Estimates, from a fitted model

Columns: ML-estimated volume per atom [Å³]; ML-estimated Young modulus [GPa]; ML-estimated thermal conductivity k [W m⁻¹ K⁻¹]; ML-estimated formation enthalpy [eV/atom]; ML-estimated melting temperature T_m [K]
Pd2Sn is 16.38 90 27.3 -0.60 1406
Rb3Cu2Bi5Se0.6S9.4 is 26.2 48 0.487 -0.63 1005
Nb6Sr3Si4O26 is 13.38 160 2.36 -3.07 1732
VH9C4SF is 9.69 20 1.75 -0.35 399
InBa2Se5As is 29.0 51 0.58 -1.28 1143
Ta3H7C2S (Cc) is 10.20 75 5.5 -0.38 941
Zr3Cu4Te16 is 28.0 47 1.31 -0.50 1092
IrMgSrNdO6 is 12.35 160 2.54 -2.57 1832
TbRb3F6 is 21.0 37 1.34 -3.51 1274
Ta2H6Ge2S2Cl8O is 20.7 17 1.27 -0.95 471
Cu6Sn4.25Zn0.75 is 16.94 110 49.4 -0.08 871
LiHIF7 (P-1) is 12.79 26 0.73 -1.86 406
TcNa2F6 is 13.33 45 1.80 -2.74 835
H4FC2S2N3 is 12.08 15 1.94 -0.13 381
CrBa6OF5 is 25.8 48 0.99 -2.80 1231
CuTa2K3Se12 is 27.7 24 0.82 -0.78 935
InTbAs2 is 23.8 90 8.1 -0.90 1462
In2Se5 is 27.5 33 0.71 -0.43 889
RhKF4 is 14.49 64 2.36 -2.28 1023
KAg(GeN)2 is 18.64 80 3.39 -0.09 998
FeHoTe3 is 26.5 57 1.05 -0.83 1325
TlSbTe1.9Se0.1 is 32.5 45 0.70 -0.23 825
Co4BrO6F is 12.62 90 3.19 -1.20 1309
Bi3Al2Na2 is 28.9 32 1.45 -0.29 810
NbLi2NaO4 is 10.45 130 1.83 -2.59 1418
AgAl2KTe4 is 31.4 29 0.75 -0.68 1027
Rb3SmTe3 is 43.8 20 0.72 -1.39 1140
HfNaSi is 21.1 100 6.7 -0.42 1540
Ag8ZnEu2NaAs5 is 20.7 58 5.1 -0.39 1123
KSbBrF3 is 21.3 24 0.66 -2.27 585
Mn5Se4Cl2O12 is 15.28 61 1.77 -1.46 1123
V2LaLi3O8 is 12.30 90 2.40 -2.76 1378